Estimates for ideal, clean interfaces

We ran ML-estimated r2SCAN+rVV10 on KAlF4 (001) [P4/mbm] grown on GaAsO4 (01-12) [P3121] and found that its work of separation is 0.28 J/m².
We ran ML-estimated r2SCAN+rVV10 on Ag2SiO3 (011) [P212121] grown on GaN (110) [F-43m] and found that its work of separation is 1.89 J/m².
We ran ML-estimated r2SCAN+rVV10 on PdTe (10-10) [P63/mmc] grown on ThRh3 (100) [Pm-3m] and found that its work of separation is 3.24 J/m².
When Im-3m W(110) on Fm-3m ScB12(111) is calculated with ML-estimated r2SCAN+rVV10, the work of separation is 6.69 J/m².
When CdSnAs2 (100) [I-42d] grown on CuAlTe2 (001) [I-42d] is calculated with ML-estimated r2SCAN+rVV10, the work of separation is 1.49 J/m².
When AgAlTe2 (101) [I-42d] grown on C (110) [Fd-3m] is calculated with ML-estimated r2SCAN+rVV10, the work of separation is 1.9 J/m².
We ran ML-estimated r2SCAN+rVV10 on I-42d MgGeP2(001) on R3m BaTiO3(11-20) and found that its work of separation is 1.17 J/m².
We ran ML-estimated r2SCAN+rVV10 on Ta3B2 (100) [P4/mbm] grown on Ho (10-10) [P63/mmc] and found that its work of separation is 3.85 J/m².
When Ni3C (01-12) [R-3c] grown on BaAgP (0001) [P63/mmc] is calculated with ML-estimated r2SCAN+rVV10 (remark: this method failed a lab check: work of separation), the work of separation is 1.14 J/m².
We ran ML-estimated r2SCAN+rVV10 on Pm-3m TmAu(111) on Fm-3m ThN(100) and found that its work of separation is 1.99 J/m².
We ran ML-estimated r2SCAN+rVV10 on V3B2 (201) [P4/mbm] grown on CuGaSe2 (110) [I-42d] (remark: this method failed a lab check: work of separation) and found that its work of separation is 2.13 J/m².
We ran ML-estimated r2SCAN+rVV10 on SrCaGe (001) [Pnma] grown on Sr2Ge (010) [Pnma] and found that its work of separation is 1 J/m².
We ran ML-estimated r2SCAN+rVV10 on Co2MnSn (100) [Fm-3m] grown on MnIr (110) [P4/mmm] and found that its work of separation is 4.3 J/m².
When P4mm PbTiO3(210) on F-43m CdSe(100) is calculated with ML-estimated r2SCAN+rVV10, the work of separation is 0.76 J/m².
When LaMg3 (110) [Fm-3m] grown on RuO2 (110) [P42/mnm] is calculated with ML-estimated r2SCAN+rVV10, the work of separation is 4.32 J/m².
When Fm-3m Cu(110) on Im-3m Ra(110) is calculated with ML-estimated r2SCAN+rVV10, the work of separation is 1.89 J/m².
When Ti5Te4 (100) [I4/m] grown on TiO2 (101) [I41/amd] is calculated with ML-estimated r2SCAN+rVV10 (remark: this method failed a lab check: work of separation), the work of separation is 0.79 J/m².
When NbP (001) [I41md] grown on Sn (100) [I41/amd] is calculated with ML-estimated r2SCAN+rVV10, the work of separation is 3.01 J/m².
When CdO (100) [Fm-3m] grown on Cs2PbCl6 (100) [Fm-3m] is calculated with ML-estimated r2SCAN+rVV10, the work of separation is 0.2 J/m².
When ThGe (100) [Fm-3m] grown on YCu5 (0001) [P6/mmm] is calculated with ML-estimated r2SCAN+rVV10, the work of separation is 2.41 J/m².
When HoRh (110) [Pm-3m] grown on Ca3SiO (100) [Pnma] is calculated with ML-estimated r2SCAN+rVV10 (remark: this method failed a lab check: work of separation), the work of separation is 1.29 J/m².
We ran ML-estimated r2SCAN+rVV10 on P-31m Ta2N(10-10) on Pm-3m NbRh3(111) and found that its work of separation is 4.69 J/m².
We ran ML-estimated r2SCAN+rVV10 on Rh (111) on FeSi-type RhSi (001) (remark: this method has passed no lab check, and failed one on pairs that react) and found that its work of separation is 3.94 J/m².
When La (0001) [P63/mmc] grown on LaSeF (0001) [P63/mmc] is calculated with ML-estimated r2SCAN+rVV10 (remark: this method failed a lab check: work of separation), the work of separation is 1.32 J/m².
We ran ML-estimated r2SCAN+rVV10 on LaPt2 (111) [Fd-3m] grown on Ba3P2O8 (0001) [R-3m] (remark: this method failed a lab check: work of separation) and found that its work of separation is 1.42 J/m².
We ran ML-estimated r2SCAN+rVV10 on K (110) [Im-3m] grown on Nb3Te (110) [Pm-3n] and found that its work of separation is 0.88 J/m².
We ran ML-estimated r2SCAN+rVV10 on LuNbO4 (010) [C2/c] grown on CdP2 (010) [Pna21] and found that its work of separation is 0.47 J/m².
We ran ML-estimated r2SCAN+rVV10 on MnPt (001) [P4/mmm] grown on MgCN2 (01-12) [R-3m] (remark: this method failed a lab check: work of separation) and found that its work of separation is 0.77 J/m².
We ran ML-estimated r2SCAN+rVV10 on Zr5Te6 (10-10) [P-3m1] grown on NaYS2 (0001) [R-3m] (remark: this method failed a lab check: work of separation) and found that its work of separation is 0.3 J/m².
When LuPd (100) [Pm-3m] grown on CoPt (001) [P4/mmm] is calculated with ML-estimated r2SCAN+rVV10, the work of separation is 3.96 J/m².
We ran ML-estimated r2SCAN+rVV10 on Ir (111) on Al2O3 (11−20) (corundum type) (remark: this method failed a lab check: a work of adhesion's change between two substrates) and found that its work of separation is 1.29 J/m².
When La (111) on rock salt-type TiC (110) is calculated with ML-estimated r2SCAN+rVV10 (remark: this method has passed no lab check, and failed one on pairs that react), the work of separation is 3.66 J/m².